{"formula": "GeB2O5", "sg": "C2, No. 5", "xc": "ML-r2SCAN + spin-orbit coupling", "SOC-corrected r2SCAN band gap [eV]": 5.38}